Estimates, from a fitted model

Columns: ML-estimated mean atomic volume [Å³]; ML-estimated bulk modulus [gigapascals]; ML-estimated Young's modulus [gigapascals]; ML-estimated Vickers hardness [GPa]; ML-estimated melting point [kelvins]
B4 Pt1 Sc1: 9.7 210 329 21.8 2100
As5 Ca1 Se3 Y1: 24 48 64 2.59 1200
Sr2FeTa0.94As0.06O6: 12.5 170 204 8.6 2200
SrZn(SO3)2: 14.4 44 55 3.44 1000
Hf1 O3: 11.4 160 199 9.3 2000
C4 Ga3 Pt9 (P-62c): 13.2 210 144 5.6 1200
Ge1 Te4 Tl2 Zn1: 30 23 29.2 1.16 920
C2 Cl2 Na1 O1 (Cmcm): 18.8 12 15.7 0.98 480